Machine-learning estimates, not calculations

compound, method, remark, ideal work of separation (W_sep) [J/m²]
bcc Nb(110) deposited on half-Heusler VFeSb(110), estimated r²SCAN+rVV10, this method failed a lab check: work of separation, 3.89
C2/m Sc2Si2O7(010) on F-43m CdTe(110), estimated r²SCAN+rVV10, -, 0.56
R-3m KLaTe2(10-14) on P2/c ZnWO4(010), estimated r²SCAN+rVV10, -, 0.89
cubic InAs(110) deposited on tetragonal MgH₂(110), estimated r²SCAN+rVV10, -, 0.43
R32 Ni3Se2(01-12) on Pnma NiSi(111), estimated r²SCAN+rVV10, -, 1.38
tetragonal Nb₅Se₄(110) deposited on tetragonal Ca₂ZnN₂(001), estimated r²SCAN+rVV10, this method failed a lab check: work of separation, 1.21
orthorhombic Ir₂Si(100) deposited on orthorhombic In₄Se₃(100), estimated r²SCAN+rVV10, this method failed a lab check: work of separation, 2.5
P42/mnm TaO2(100) on P4/nmm NdOBr(001), estimated r²SCAN+rVV10, this method failed a lab check: work of separation, 0.31
Pm-3m YbIn(111) on Fm-3m PtSn2(111), estimated r²SCAN+rVV10, -, 1.67
tetragonal Ni₃P(110) deposited on matlockite-type PbBrF(001), estimated r²SCAN+rVV10, this method failed a lab check: work of separation, 0.49
Fm-3m HfN(100) on I4/mmm Sr4P2O(001), estimated r²SCAN+rVV10, this method failed a lab check: work of separation, 0.82
bcc Mo(110) deposited on monoclinic AlGa₃N₄(010) [wurtzite (11-20)], estimated r²SCAN+rVV10, this method failed a lab check: work of separation, 3.05
hexagonal NbSi₂(0001) deposited on trigonal HfS₂(0001), estimated r²SCAN+rVV10, this method failed a lab check: work of separation, 0.78
monoclinic HfO₂(101̄) deposited on rhombohedral MgCN₂(011̄2), estimated r²SCAN+rVV10, -, 1.49
hexagonal V₂AlC(0001) deposited on cubic LaNi₂(100), estimated r²SCAN+rVV10, -, 3.65
L21 Co₂FeAl(110) deposited on hexagonal MoSe₂(0001), estimated r²SCAN+rVV10, this method failed a lab check: work of separation, 1.11